Neural-network predictions for possibly hypothetical materials.

TmAuSi [Cmcm, orthorhombic] by ML-DFT (r2SCAN) → interband ε2 (0.5 eV) 15
CaLaFeSn [F-43m, cubic] by ML-DFT (r2SCAN) → interband ε2 (2 eV) 18
Hf4BiAsP2 [P-6m2, hexagonal] by ML-DFT (r2SCAN) → unscreened plasma energy of free electrons 2.5 eV
CaYNi4Al2 [P-6m2, hexagonal] by ML-DFT (r2SCAN) → absorption of a small sphere in water (400 to 700 nm) 24 μm²/μm³